Neural-network predictions for possibly hypothetical materials (not simulated directly).

At the ML-r2SCAN+rVV10 level, a-In41P10Te49 (remark: a learned potential made the glass) shows a density of 5.6 g/cm³.

According to ML-r2SCAN+rVV10, amorphous Si48Y20Ge19Mo13 oxide (remark: a learned potential made the glass) has a density of 3.6 g/cm³.

According to ML-r2SCAN, B8Co50Ir25P17 metallic glass (remark: a learned potential made the glass) has a density of 11.6 g/cm³.

At the ML-r2SCAN level, amorphous Fe61B33Y6 (remark: a learned potential made the glass) shows a density of 6.7 g/cm³.

According to ML-r2SCAN+rVV10, a-B0.54Ca0.31Sr0.15O1.27 (remark: a learned potential made the glass) has a density of 3.0 g/cm³.

According to ML-r2SCAN+rVV10, a-P17Se39Te44 (remark: a learned potential made the glass) has a density of 4.8 g/cm³.

At the ML-r2SCAN level, Co68Fe7Mo9Ti16 metallic glass (remark: a learned potential made the glass) shows a density of 8.2 g/cm³.

According to ML-r2SCAN+rVV10, a-MgSiOxNy (Mg:Si = 91:9, O:N = 52:48) (remark: a learned potential made the glass) has a density of 2.8 g/cm³.

At the ML-r2SCAN+rVV10 level, a-Si0.76Al0.14B0.1O1.88 (remark: a learned potential made the glass) shows a density of 2.2 g/cm³.

According to ML-r2SCAN+rVV10, a-Zn0.83W0.1Al0.07O1.235 (remark: a learned potential made the glass) has a density of 5.7 g/cm³.

According to ML-r2SCAN+rVV10, amorphous Te18Ag14Se64S4 (remark: a learned potential made the glass) has a density of 5.4 g/cm³.

At the ML-r2SCAN+rVV10 level, As32La35Sn33 metallic glass (remark: a learned potential made the glass) shows a density of 6.3 g/cm³.

At the ML-r2SCAN level, B34Co28Ni32Si6 metallic glass (remark: a learned potential made the glass) shows a density of 7.6 g/cm³.

At the ML-r2SCAN+rVV10 level, a-As33S62Si5 (remark: a learned potential made the glass) shows a density of 2.9 g/cm³.

At the ML-r2SCAN+rVV10 level, a-Ge14Se55Te31 (remark: a learned potential made the glass) shows a density of 4.8 g/cm³.

At the ML-r2SCAN+rVV10 level, amorphous Mn67Sr30Sb3 oxynitride with 12% N (remark: a learned potential made the glass) shows a density of 4.5 g/cm³.

At the ML-r2SCAN+rVV10 level, a-Al0.9Y0.05Hf0.05O1.525 (remark: a learned potential made the glass) shows a density of 3.7 g/cm³.

According to ML-r2SCAN+rVV10, a-SiLaBOxNy (Si:La:B = 76:16:8, O:N = 56:44) (remark: a learned potential made the glass) has a density of 3.4 g/cm³.

At the ML-r2SCAN level, Ru43Ta12Zr45 metallic glass (remark: a learned potential made the glass) shows a density of 9.2 g/cm³.

According to ML-r2SCAN+rVV10, amorphous In42W21Sn19Al18 oxide (remark: a learned potential made the glass) has a density of 6.3 g/cm³.

According to ML-r2SCAN+rVV10, a-La0.91Ti0.09O1.545 (remark: a learned potential made the glass) has a density of 6.1 g/cm³.

At the ML-r2SCAN+rVV10 level, a-Ge6P10Se84 (remark: a learned potential made the glass) shows a density of 4.1 g/cm³.

According to ML-r2SCAN+rVV10, a-NbZrSiOxNy (Nb:Zr:Si = 66:19:15, O:N = 49:51) (remark: a learned potential made the glass) has a density of 5.0 g/cm³.

At the ML-r2SCAN+rVV10 level, a-Zn0.42In0.38Sn0.2O1.39 (remark: a learned potential made the glass) shows a density of 6.4 g/cm³.

At the ML-r2SCAN+rVV10 level, a-ZrHfSiOxNy (Zr:Hf:Si = 64:20:16, O:N = 39:61) (remark: a learned potential made the glass) shows a density of 6.2 g/cm³.

According to ML-r2SCAN+rVV10, a-As14Sb12Te74 (remark: a learned potential made the glass) has a density of 5.7 g/cm³.

According to ML-r2SCAN+rVV10, a-Al0.49Ta0.36In0.15O1.86 (remark: a learned potential made the glass) has a density of 5.9 g/cm³.

According to ML-r2SCAN+rVV10, a-SiYBTaOxNy (Si:Y:B:Ta = 66:18:12:4, O:N = 75:25) (remark: a learned potential made the glass) has a density of 3.3 g/cm³.

According to ML-r2SCAN+rVV10, a-ZrTiOxNy (Zr:Ti = 81:19, O:N = 87:13) (remark: a learned potential made the glass) has a density of 5.3 g/cm³.

According to ML-r2SCAN+rVV10, a-Bi0.95Pb0.05O1.475 (remark: a learned potential made the glass) has a density of 8.3 g/cm³.

At the ML-r2SCAN+rVV10 level, a-Te0.7Ge0.2Sb0.1 (remark: a learned potential made the glass) shows a density of 5.6 g/cm³.

At the ML-r2SCAN+rVV10 level, a-Ga0.59Hf0.37Mg0.04O1.665 (remark: a learned potential made the glass) shows a density of 6.9 g/cm³.